Estimated by a model fitted to DFT

When the Cl interstitial and the S-on-C substitution side by side in 4H-SiC is calculated with surrogate HSE06, the binding energy of the +3 complex is -1.15 eV.
We ran ML-HSE06 on the Na-on-Hf substitution and Zr occupying one Hf site side by side in monoclinic HfO2 (P21/c) and found that its charge-neutral pair binding energy is 0 eV.
When the Ga_N-V_Ga complex in wurtzite GaN is calculated with ML-HSE06, the binding energy (positive if they attract) (Ga_N(+2) + v_Ga(+1) → Ga_N–v_Ga(+3)) is 7.39 eV.
When Ta on Al's site next to interstitial O in α-Al2O3 is calculated with surrogate HSE06, the binding energy of the neutral pair is 5.42 eV.
When the nearest-neighbour configuration of one Lu atom in place of a host Si atom and an extra H atom between lattice sites in α-quartz SiO2 is calculated with ML-predicted HSE06, the binding energy of the complex formed via Lu_Si(0) + H_i(+1) → Lu_Si–H_i(+1) is 1.23 eV.